These calculated values have been blurred a little, so none is exact

HfZrO4 in Pc, Si on the Hf sublattice directly beside a vacant Hf site, an ordered alloy by approximate HSE06 (remark: the host may rearrange around Si_Hf–v_Hf(-1); the host may rearrange around v_Hf(-1); v_Hf can rearrange into a lower defect) => energy released by the reaction Si_Hf(0) + v_Hf(-1) → Si_Hf–v_Hf(-1) 1.2 eV
silicon, S_Si-N_i complex by approximate HSE06 => fixed-charge binding energy for S_Si(+1) + N_i(-1) → S_Si–N_i(0) 1.76 eV
wurtzite GaN, Si substituting for Ga as a nearest neighbour of In at a site normally held by Ga by approximate HSE06 => reaction energy gain for In_Ga(0) + Si_Ga(+1) → In_Ga–Si_Ga(+1) 0.25 eV
hafnon (HfSiO4), La_Hf substitution paired with substitutional phosphorus on the silicon sublattice by approximate HSE06 => complex binding energy, La_Hf(-1) + P_Si(+1) → La_Hf–P_Si(0) 0.62 eV
LiTaO3, As_i carrying total charge +5, rhombohedral by approximate r2SCAN (remark: The lowest form's or the saddle's largest moves, in the smaller cell and then in HSE06, add up to over 0.8 Å, so HSE06's value is less sure) => rate-limiting migration barrier (in all three dimensions) 3.39 eV
rutile SnO2, Ca on Sn's site by approximate HSE06 => thermodynamic 0/-1 level above the valence band 1.42 eV